{"compound": "monoclinic TiSiGeO6 (001) surface", "space_group": "P21", "method": "ML-r2SCAN+U", "E_vac − E_VBM [eV]": 8.5}
{"compound": "hexagonal Na3Sr3GaAs4 (10-10) surface", "space_group": "P63mc", "method": "ML-r2SCAN+rVV10", "E_vac − E_VBM [eV]": 2.6}
{"compound": "Na2Sr4Sn4Se13", "space_group": "C2/c", "system": "(110) surface", "method": "ML-r2SCAN+rVV10", "E_vac − E_VBM [eV]": 5.4}
{"compound": "NaBS2", "space_group": "I-43m", "system": "(211) surface", "method": "ML-r2SCAN", "E_vac − E_VBM [eV]": 5.5}
{"compound": "tetragonal Mg3(SO4)2(TeO4)", "space_group": "I41/amd", "system": "(001)-oriented surface", "method": "ML-r2SCAN", "E_vac − E_VBM [eV]": 7.6}
{"compound": "SrLaZnTaO6", "space_group": "P21", "system": "(20-1) surface", "method": "ML-r2SCAN", "E_vac − E_VBM [eV]": 5.3}
{"compound": "triclinic ScTeS (011) surface", "space_group": "P-1", "method": "ML-r2SCAN", "E_vac − E_VBM [eV]": 5.5}
{"compound": "monoclinic Ca5Ge2N6 (010) surface", "space_group": "C2/c", "method": "ML-r2SCAN+rVV10", "E_vac − E_VBM [eV]": 3.2}
{"compound": "Ba4Sb3O10", "space_group": "Cm", "system": "(11-1) surface", "method": "ML-r2SCAN", "E_vac − E_VBM [eV]": 3.5}
{"compound": "tetragonal Fr5Ta2Nb3O10F10 (001) surface", "space_group": "I4/m", "method": "ML-r2SCAN", "E_vac − E_VBM [eV]": 4.8}
{"compound": "monoclinic Y3BeCrS7 (013) surface", "space_group": "P2", "method": "ML-r2SCAN+rVV10", "E_vac − E_VBM [eV]": 5.6}
{"compound": "monoclinic Ba2SbN3 (10-1) surface", "space_group": "C2/m", "method": "ML-r2SCAN+rVV10", "E_vac − E_VBM [eV]": 2.9}
{"compound": "trigonal Cs4Sc3NbW6O27 (11-21) surface", "space_group": "P3m1", "method": "ML-r2SCAN+rVV10", "E_vac − E_VBM [eV]": 6.7}
{"compound": "orthorhombic SnAsTe (001) surface", "space_group": "Pnna", "method": "ML-r2SCAN+rVV10", "E_vac − E_VBM [eV]": 5.4}
{"compound": "Mg12SbTe10I", "space_group": "P-42m", "system": "(001) surface", "method": "ML-r2SCAN+rVV10", "E_vac − E_VBM [eV]": 5.6}
{"compound": "rhombohedral Ac2Se3 (01-12) surface", "space_group": "R-3c", "method": "ML-r2SCAN", "E_vac − E_VBM [eV]": 5.0}